Surrogate-model predictions for materials that may not exist (not simulated directly).

## a-B-Ti-W-O (cation ratio B:Ti:W = 55:31:14)
ML-r²SCAN+rVV10 results
remark: a learned potential made the glass
density: 3.35 g/cm³

## copper platinum fluoride Cu$_{2}$PtF$_{6}$ (Amm2)
ML-r²SCAN+U results
plasma frequency: 1.01 eV

## CClCsO$_{4}$Tc (P2$_{1}$2$_{1}$2$_{1}$)
ML-DFT (r2SCAN) results
mean electron mass: 28 m_e

## olivine-type LiNiO$_{4}$P
ML-HSE06, on the structure from r²SCAN+U results
electronic permittivity: 3.00

## Nb$_{6}$C$_{5}$/cadmium telluride (110)
ML-DFT (r2SCAN) results
interface energy: 1.36 J/m²

## Li-Sr-Bi compound Li$_{4}$SrBi$_{2}$ (R$\bar{3}$m), temperature: 300
ML-r²SCAN+rVV10 results
mean lattice thermal conductivity with one isotope of each element at 300 K by the Boltzmann equation in r2SCAN: 3.09 W/(m K)

## palladium ditelluride/1L-MoS$_{2}$ junction
ML-r²SCAN+rVV10 results
unrelaxed work of separation: 0.28 J/m²

## arsenic/a-HfSiO$_{4}$ gate stack
ML-DFT (r2SCAN) results
remark: a learned potential made the glass
unrelaxed work of separation: 0.50 J/m²

## B$_{15}$F$_{4}$H$_{14}$O$_{6}$ (P$\bar{1}$)
ML-r²SCAN+rVV10 results
mean electron mass: 5.6 m_e

## TaV7Ni16O40 (C2/c)
ML-r²SCAN+U results
mean electron mass: 8.6 m_e

## nickel magnesium oxide NiMgO$_{2}$ (C2/m), (10$\bar{1}$) face
ML-r²SCAN+rVV10 results
ionization energy: 4.89 eV

## Hf-Pd compound Hf$_{2}$Pd (P$\bar{3}$m1)
ML-r²SCAN+D4 results
shear modulus: 51 GPa

## monoclinic zinc tungstate (110)/cubic cadmium telluride (100)
ML-r²SCAN+rVV10 with HSE06 band edges results
valence offset (film less substrate): -3.46 eV

## amorphous germanium-silicon-arsenic (35 at.% Ge, 13 at.% Si and 52 at.% As)
ML-hybrid DFT (HSE06) results
remark: a learned potential made the glass
estimated gap without tail states: 1.68 eV

## amorphous S42Ti31Bi20W7 oxide
ML-r²SCAN+rVV10 results
remark: a learned potential made the glass
formation energy: -2.22 eV/atom

## SrCaCu(PO4)2 (P-1)
ML-DFT (r2SCAN) results
hole mass: 15.1 m_e